Estimated by a model fitted to DFT

At the ML-predicted HSE06 level, a N–Se defect pair (N$_{\mathrm{O}}$–Se$_{\mathrm{O}}$) in bixbyite indium oxide (Ia$\bar{3}$) (remark: shallow levels aren't counted) shows an E$_{CBM}$ - E(6+/5+) of 2.32 eV.

According to ML-predicted HSE06, a Si–Y defect pair (Si$_{\mathrm{O}}$–Y$_{\mathrm{Zn}}$) in wurtzite zinc oxide (remark: shallow levels aren't counted) has an E(3+/2+) - E$_{VBM}$ of 0.51 eV.

At the ML-HSE06 level, a Sr–Y defect pair (Sr$_{\mathrm{Si}}$–Y$_{\mathrm{Hf}}$) in zircon-type hafnium silicate shows a binding energy ((Sr$_{\mathrm{Si}}$-Y$_{\mathrm{Hf}}$)$^{3-}$ formed from Sr$_{\mathrm{Si}}^{2-}$ + Y$_{\mathrm{Hf}}^{-}$, positive if bound) of -0.64 eV.

At the ML-predicted r²SCAN level, interstitial Pd (Pd$_{\mathrm{i}}$) diffusion in rhombohedral lanthanum aluminate (q=0) shows a migration barrier of 0.9 eV.

According to ML-predicted HSE06, an O–Pt defect pair (O$_{\mathrm{C}}$–Pt$_{\mathrm{C}}$) in diamond (carbon) has a binding energy (E$_F$ at the VBM, positive if bound) of 2.28 eV.

At the ML-HSE06 level, a C–Fe defect pair (C$_{\mathrm{Si}}$–Fe$_{\mathrm{i}}$) in 4H-silicon carbide (remark: shallow levels aren't counted) shows an E(+/0) - E$_{VBM}$ of 2.39 eV.

At the estimated HSE06 level, a Mg–Mg defect pair (Mg$_{\mathrm{Ce}}$–Mg$_{\mathrm{Ce}}$) in ceria (CeO$_2$) (Fm$\bar{3}$m) shows a binding energy (E$_F$ at midgap, positive if bound) of -0.15 eV.

At the estimated HSE06 level, a Sr–Ni defect pair (Sr$_{\mathrm{Mo}}$–Ni$_{\mathrm{i}}$) in 2H-molybdenum disulfide (P6$_3$/mmc) (remark: shallow levels aren't counted) shows an E(0/-) - E$_{VBM}$ of 0.45 eV.

At the ML-estimated r²SCAN level, interstitial W (W$_{\mathrm{i}}$) diffusion in diamond-cubic silicon (q=0) shows a migration barrier of 1.74 eV.

At the estimated HSE06 level, La on Zr's site next to Sr on Zr's site in HfZrO4 (Pc) (an ordered alloy) shows a binding energy (neutral pair from neutral constituents, positive if bound) of 0.31 eV.

According to ML-estimated HSE06, vacancy-mediated Mn diffusion on the Zr sublattice in tetragonal zirconia (q=-1) has a migration barrier of 3.36 eV.

At the ML-predicted r²SCAN level, interstitial Co (Co$_{\mathrm{i}}$) diffusion in zinc-blende ZnS (q=+1) shows a migration barrier of 0.63 eV.

According to surrogate HSE06, a F–Na defect pair (F$_{\mathrm{P}}$–Na$_{\mathrm{Ga}}$) in zinc-blende gallium phosphide (F$\bar{4}$3m) has a binding energy ((F$_{\mathrm{P}}$-Na$_{\mathrm{Ga}}$)$^{-}$ formed from F$_{\mathrm{P}}^{+}$ + Na$_{\mathrm{Ga}}^{2-}$, positive if bound) of 2.22 eV.

At the ML-HSE06 level, a Fe–O defect pair (Fe$_{\mathrm{Si}}$–O$_{\mathrm{i}}$) in β-silicon nitride (remark: shallow levels aren't counted) shows an E(3-/4-) - E$_{VBM}$ of 4.59 eV.

According to ML-HSE06, a H–Na defect pair (H$_{\mathrm{i}}$–Na$_{\mathrm{i}}$) in h-boron nitride (remark: shallow levels aren't counted) has an E(2+/0) - E$_{VBM}$ of 1.62 eV.

At the estimated HSE06 level, a Te–Cl defect pair (Te$_{\mathrm{O}}$–Cl$_{\mathrm{i}}$) in wurtzite beryllium oxide shows a binding energy ((Te$_{\mathrm{O}}$-Cl$_{\mathrm{i}}$)$^{0}$ formed from Te$_{\mathrm{O}}^{0}$ + Cl$_{\mathrm{i}}^{0}$, positive if bound) of 1.21 eV.